# Approximate values from a learned model for possibly hypothetical materials

Formula, Functional, Remark, Result
Al0.4375Ga0.5625As/MgS0.6875Se0.3125 on GaAs(110), ML-HSE06 + spin-orbit coupling, this method failed a lab check, valence band offset of Al0.4375Ga0.5625As with respect to MgS0.6875Se0.3125 2.12 eV
In0.3125Ga0.6875As/GaAs0.375Sb0.625 on InP(001), ML-HSE06 + spin-orbit coupling, this method failed a lab check, valence band offset of In0.3125Ga0.6875As with respect to GaAs0.375Sb0.625 -0.43 eV
ZnSe0.5Te0.5/Si0.03125Ge0.96875 on GaAs(001), ML-HSE06 + spin-orbit coupling, this method failed a lab check, valence band offset of ZnSe0.5Te0.5 with respect to Si0.03125Ge0.96875 -0.79 eV
"junction between InxAl1−xN (x = 0.375) and ZnO, (0001) orientation, at the in-plane lattice constant of Al0.625Ga0.375N", ML-HSE06 + spin-orbit coupling, this method failed a lab check, valence band offset of In0.375Al0.625N with respect to ZnO -0.03 eV
In0.75Ga0.25As0.8125Sb0.1875/AlAs0.25Sb0.75 on GaSb(001), ML-HSE06 + spin-orbit coupling, this method failed a lab check, valence band offset of In0.75Ga0.25As0.8125Sb0.1875 with respect to AlAs0.25Sb0.75 0.10 eV
Al0.125Ga0.875N/Mg0.25Zn0.75O on Mg0.1875Zn0.8125O(0001), ML-HSE06 + spin-orbit coupling, this method failed a lab check, valence band offset of Al0.125Ga0.875N with respect to Mg0.25Zn0.75O 0.14 eV
"junction between In0.0625Al0.3125Ga0.625N and AlxGa1−xN (x = 0.25), (0001) orientation, at the in-plane lattice constant of GaN", ML-HSE06 + spin-orbit coupling, this method failed a lab check, valence band offset of In0.0625Al0.3125Ga0.625N with respect to Al0.25Ga0.75N 0.04 eV
Si0.46875Ge0.53125/Si0.59375Sn0.40625 on Si0.40625Ge0.59375(001), ML-HSE06 + spin-orbit coupling, this method failed a lab check, valence band offset of Si0.46875Ge0.53125 with respect to Si0.59375Sn0.40625 -0.32 eV
"junction between In0.0625Al0.1875Ga0.75As and Al0.125Ga0.875As0.5625Sb0.4375, (001) orientation, at the in-plane lattice constant of AlAs", ML-HSE06 + spin-orbit coupling, this method failed a lab check, valence band offset of In0.0625Al0.1875Ga0.75As with respect to Al0.125Ga0.875As0.5625Sb0.4375 -0.61 eV
"junction between AlxGa1−xSb (x = 0.5625) and Al0.375Ga0.625As0.875P0.125, (001) orientation, at the in-plane lattice constant of In0.25Ga0.75P", ML-HSE06 + spin-orbit coupling, this method failed a lab check, valence band offset of Al0.5625Ga0.4375Sb with respect to Al0.375Ga0.625As0.875P0.125 1.24 eV
"junction between GaAs0.625P0.1875Sb0.1875 and AlxGa1−xAs (x = 0.9375), (001) orientation, at the in-plane lattice constant of GaAs", ML-HSE06 + spin-orbit coupling, this method failed a lab check, valence band offset of GaAs0.625P0.1875Sb0.1875 with respect to Al0.9375Ga0.0625As 0.77 eV
"junction between AlxGa1−xN (x = 0.6875) and InxGa1−xN (x = 0.25), (10−10) orientation, at the in-plane lattice constant of Al0.1875Ga0.8125N", ML-HSE06 + spin-orbit coupling, this method failed a lab check, valence band offset of Al0.6875Ga0.3125N with respect to In0.25Ga0.75N -0.71 eV
"junction between Si1−xGex (x = 0.53125) and Si1−xGex (x = 0.125), (001) orientation, at the in-plane lattice constant of Si0.5Ge0.5", ML-HSE06 + spin-orbit coupling, this method failed a lab check, valence band offset of Si0.46875Ge0.53125 with respect to Si0.875Ge0.125 0.23 eV
"junction between AlAs1−xPx (x = 0.125) and Si1−xGex (x = 0.6875), (001) orientation, at the in-plane lattice constant of GaAs", ML-HSE06 + spin-orbit coupling, this method failed a lab check, valence band offset of AlAs0.875P0.125 with respect to Si0.3125Ge0.6875 -1.02 eV
"junction between GaP1−xSbx (x = 0.0625) and AlxGa1−xAs (x = 0.0625), (001) orientation, at the in-plane lattice constant of GaAs", ML-HSE06 + spin-orbit coupling, this method failed a lab check, valence band offset of GaP0.9375Sb0.0625 with respect to Al0.0625Ga0.9375As -0.11 eV
"junction between In0.5625Al0.0625Ga0.375As and AlxGa1−xAs (x = 0.9375), (001) orientation, at the in-plane lattice constant of InP", ML-HSE06 + spin-orbit coupling, this method failed a lab check, valence band offset of In0.5625Al0.0625Ga0.375As with respect to Al0.9375Ga0.0625As 0.33 eV
"junction between CdTe and Cd0.3125Mg0.6875S0.1875Te0.8125, (110) orientation, at the in-plane lattice constant of CdTe", ML-HSE06 + spin-orbit coupling, this method failed a lab check, valence band offset of CdTe with respect to Cd0.3125Mg0.6875S0.1875Te0.8125 0.43 eV
Si0.5625Ge0.4375/Ge on InP(001), ML-HSE06 + spin-orbit coupling, this method failed a lab check, valence band offset of Si0.5625Ge0.4375 with respect to Ge -0.30 eV
"junction between InxAl1−xAs (x = 0.6875) and HgxCd1−xS (x = 0.5), (001) orientation, at the in-plane lattice constant of GaAs", ML-HSE06 + spin-orbit coupling, this method failed a lab check, valence band offset of In0.6875Al0.3125As with respect to Hg0.5Cd0.5S 0.92 eV
"junction between InxGa1−xAs (x = 0.875) and In0.1875Al0.8125As0.625P0.375, (001) orientation, at the in-plane lattice constant of GaSb", ML-HSE06 + spin-orbit coupling, this method failed a lab check, valence band offset of In0.875Ga0.125As with respect to In0.1875Al0.8125As0.625P0.375 0.21 eV
InP/In0.875Al0.125As0.4375P0.5625 on GaSb(001), ML-HSE06 + spin-orbit coupling, this method failed a lab check, valence band offset of InP with respect to In0.875Al0.125As0.4375P0.5625 -0.10 eV
"junction between Ge and GaAs1−xPx (x = 0.4375), (110) orientation, at the in-plane lattice constant of Si", ML-HSE06 + spin-orbit coupling, this method failed a lab check, valence band offset of Ge with respect to GaAs0.5625P0.4375 0.89 eV
"junction between InxGa1−xP (x = 0.5) and AlP1−xSbx (x = 0.3125), (001) orientation, at the in-plane lattice constant of GaAs", ML-HSE06 + spin-orbit coupling, this method failed a lab check, valence band offset of In0.5Ga0.5P with respect to AlP0.6875Sb0.3125 -0.32 eV
"junction between GaAs and In0.5Al0.1875Ga0.3125P, (110) orientation, at the in-plane lattice constant of GaAs", ML-HSE06 + spin-orbit coupling, this method failed a lab check, valence band offset of GaAs with respect to In0.5Al0.1875Ga0.3125P 0.57 eV
"junction between MgxZn1−xO (x = 0.125) and MgxZn1−xO (x = 0.0625), (10−10) orientation, at the in-plane lattice constant of ZnO", ML-HSE06 + spin-orbit coupling, this method failed a lab check, valence band offset of Mg0.125Zn0.875O with respect to Mg0.0625Zn0.9375O -0.04 eV
"junction between GaAs and Al0.25Ga0.75As0.875Sb0.125, (001) orientation, at the in-plane lattice constant of InP", ML-HSE06 + spin-orbit coupling, this method failed a lab check, valence band offset of GaAs with respect to Al0.25Ga0.75As0.875Sb0.125 0.05 eV
"junction between ZnxCd1−xSe (x = 0.375) and GaAs1−xSbx (x = 0.375), (001) orientation, at the in-plane lattice constant of GaAs", ML-HSE06 + spin-orbit coupling, this method failed a lab check, valence band offset of Zn0.375Cd0.625Se with respect to GaAs0.625Sb0.375 -1.23 eV
"junction between In0.0625Al0.9375As0.3125Sb0.6875 and InxAl1−xSb (x = 0.4375), (001) orientation, at the in-plane lattice constant of InAs", ML-HSE06 + spin-orbit coupling, this method failed a lab check, valence band offset of In0.0625Al0.9375As0.3125Sb0.6875 with respect to In0.4375Al0.5625Sb -0.44 eV
"junction between In0.3125Ga0.6875As0.25P0.75 and Si1−xGex (x = 0.6875), (001) orientation, at the in-plane lattice constant of GaAs0.8125Sb0.1875", ML-HSE06 + spin-orbit coupling, this method failed a lab check, valence band offset of In0.3125Ga0.6875As0.25P0.75 with respect to Si0.3125Ge0.6875 -0.58 eV
Hg0.1875Zn0.8125S0.8125Te0.1875/Al0.3125Ga0.6875As0.75Sb0.25 on InP(001), ML-HSE06 + spin-orbit coupling, this method failed a lab check, valence band offset of Hg0.1875Zn0.8125S0.8125Te0.1875 with respect to Al0.3125Ga0.6875As0.75Sb0.25 -0.74 eV
"junction between Ge and InxAl1−xP (x = 0.6875), (110) orientation, at the in-plane lattice constant of GaAs", ML-HSE06 + spin-orbit coupling, this method failed a lab check, valence band offset of Ge with respect to In0.6875Al0.3125P 1.06 eV
"junction between GaAs1−xSbx (x = 0.5) and InAs1−xPx (x = 0.625), (001) orientation, at the in-plane lattice constant of In0.25Ga0.75As", ML-HSE06 + spin-orbit coupling, this method failed a lab check, valence band offset of GaAs0.5Sb0.5 with respect to InAs0.375P0.625 0.60 eV